Surrogate-model predictions

{"formula": "wurtzite GaN", "sg": "P63mc", "case": "single P atom replacing N immediately neighbouring Na substituting for Ga", "xc": "ML-predicted HSE06", "pair binding energy for a Fermi level at the valence band's top [eV]": 3.7}
{"formula": "monoclinic HfO2", "sg": "P21/c", "case": "Zr on the Hf site next to interstitial K", "xc": "surrogate HSE06", "charge-neutral pair binding energy [eV]": 0.36}
{"formula": "rock-salt MgO", "case": "sodium atom occupying a magnesium site paired with a fluorine interstitial", "xc": "ML-HSE06", "neutral complex dissociation energy [eV]": 1.49}
{"formula": "cubic CaF2", "case": "C_i defect as a nearest neighbour of the Cd_Ca substitutional defect", "xc": "estimated HSE06", "fixed-charge binding energy for Cd_Ca(0) + C_i(+2) → Cd_Ca–C_i(+2) [eV]": 0.78}
{"formula": "wurtzite AlN", "case": "O interstitial as a nearest neighbour of the In-on-Al substitution", "xc": "surrogate HSE06", "binding energy for all-neutral constituents [eV]": -0.04}
{"formula": "silicon", "case": "Se_Si-Co_i pair", "xc": "ML-estimated HSE06", "stabilization energy of the pair in Se_Si(0) + Co_i(0) → Se_Si–Co_i(0) [eV]": 0.63}
{"formula": "cubic Sc2O3", "sg": "Ia-3", "case": "C_O-Mg_Sc pair", "xc": "ML-estimated HSE06", "binding energy (positive if they attract) (between neutral defects) [eV]": 3.03}
{"formula": "zinc-blende SiC", "case": "complex of arsenic in place of one silicon atom and gallium substituting for carbon", "xc": "ML-predicted HSE06", "binding energy for all-neutral constituents [eV]": 2.19}